Machine-learning estimates, not calculations

o-HfO₂ (Pca2₁, no. 29), C_O-Te_O
functional: ML-HSE06
association energy ((C_O-Te_O)⁺⁴ from C_O⁺⁴ + Te_O⁰, energy released on pairing): 1.47 eV